# Approximate values from a learned model

Crystal, Functional, Result
Al0.0625Ga0.9375Sb/In0.9375Ga0.0625P on InP(001), ML-HSE06 + SOC, predicted bandgap of Al₀.₀₆₂₅Ga₀.₉₃₇₅Sb 0.67 eV
"GaP₀.₃₇₅As₀.₆₂₅/In₀.₃₇₅Al₀.₅₆₂₅Ga₀.₀₆₂₅P heterojunction, (001) orientation, at the in-plane lattice constant of GaP", ML-HSE06 + SOC, predicted bandgap of GaAs₀.₆₂₅P₀.₃₇₅ 1.75 eV
"Ga₀.₇₅In₀.₂₅As/AlSb₀.₅₆₂₅As₀.₄₃₇₅ heterojunction, (001) orientation, at the in-plane lattice constant of In₀.₅Al₀.₅As", ML-HSE06 + SOC, predicted bandgap of In₀.₂₅Ga₀.₇₅As 0.62 eV
InAs/In0.0625Al0.9375As0.625Sb0.375 on CdS0.5625Se0.4375(001), ML-HSE06 + SOC, predicted bandgap of InAs 0.318 eV